At the ML-r²SCAN with HSE06 band edges level, O on C's site in LiB13C2 (Imma) (remark: further charges may be stable) shows a trap level Et − Ev (0/1+) of 0.96 eV. According to ML-HSE06, HfV4O12 (Pbcn) has a high-frequency dielectric constant of 3.56. According to ML-HSE06, Ca3GaAs3 (P63/m) has a predicted band gap Eg of 1.33 eV. At the ML-r²SCAN with HSE06 band edges level, TaMoN/4H-SiC(000-1) (remark: this method failed a lab check) shows an n-type barrier height of 1.27 eV.